Approximate values from a learned model for materials that may not exist (not first-principles results)

Within ML-r2SCAN meta-GGA, ScCo4GaN6 (space group Pmc21, orthorhombic) is found to have a V/N of 10.4 Å3/atom.
Fr5CuO2Te (space group P4/mmm, tetragonal) was studied in ML-r²SCAN+rVV10, where its V/N equals 38.3 Å3/atom.
La3GdSi3SnPd3 (space group P-62m, hexagonal) was studied in ML-r2SCAN meta-GGA, where its V/N equals 22.9 Å3/atom.
K3CuHf4 (space group P-4m2) was studied in ML-HSE06 hybrid DFT, where its V/N equals 34.9 Å3/atom.